| formula | symmetry | method | Debye characteristic temperature [K] |
|---|---|---|---|
| Sc4V5Co9Ag3Rh3 | Pmmm, orthorhombic | ML-DFT-r2SCAN | 403 |
| TaAgAu2 | P4/mmm | ML-DFT-r2SCAN | 217 |
| BaMgB2F10 | C2/c, monoclinic | ML-r²SCAN+U | 339 |
| Sn3LaPt2O9 | P63/mmc, hexagonal | ML-DFT-r2SCAN | 361 |